These calculated values have been blurred a little, so none is exact

approximate HSE06 predicts that the C–In complex (CGa–InGa) in wurtzite GaN (P6_3mc, no. 186) has a complex binding energy (positive = bound) for p-type limit, EF = Ev of 0.23 eV. approximate HSE06 predicts that the C–Y complex (CO–YHf) in monoclinic HfO2 (P2_1/c, no. 14) has a complex binding energy (positive = bound) for neutral pair from neutral constituents of 2.93 eV. approximate HSE06 predicts that the W–F complex (W_In–F_i) in InGaZnO4 (P2/m, no. 10) (alloy with ordered site occupancy) (remark: F_i can rearrange into a lower defect) has a complex binding energy (positive = bound) for neutral pair from neutral constituents of 2.9 eV. approximate HSE06 predicts that Bi on Si's site next to interstitial Ni in diamond cubic Si (Fd-3m) has a complex binding energy (positive = bound) for Bi_Si^{+} + Ni_i^{0} -> (Bi_Si–Ni_i)^{+} of -0.68 eV. approximate HSE06 predicts that the Ga–Y complex (GaAl–YAl) in corundum (Al2O3) has a complex binding energy (positive = bound) for Ga_Al^{0} + Y_Al^{+} -> (Ga_Al–Y_Al)^{+} of 0.21 eV. approximate HSE06 gives a pair made of vanadium substituting for Si and a C interstitial in 4H-SiC (P6_3mc, no. 186) a complex binding energy (positive = bound) for n-type limit, EF = Ec of 1.19 eV. approximate HSE06 gives Ta on Zr's site next to a vacancy of Zr in monoclinic ZrO2 (P21/c) (remark: the host may rearrange around Ta_Zr–v_Zr(0); the host may rearrange around v_Zr(-1); v_Zr can rearrange into a lower defect) a complex binding energy (positive = bound) for Ta_Zr^{+} + V_Zr^{-} -> (Ta_Zr–V_Zr)^{0} of 0.79 eV. approximate HSE06 predicts that the F–vacancy complex (FO–VZr) in ordered Hf0.5Zr0.5O2 (Pc, no. 7) (alloy with ordered site occupancy) (remark: F_O–v_Zr can rearrange into a lower defect; v_Zr can rearrange into a lower defect) has a complex binding energy (positive = bound) for F_O^{+} + V_Zr^{4-} -> (F_O–V_Zr)^{3-} of 1.59 eV. approximate HSE06 gives the F–Zr complex (FO–ZrSc) in cubic Sc2O3 a complex binding energy (positive = bound) for EF = Ev + Eg/2 of -0.62 eV.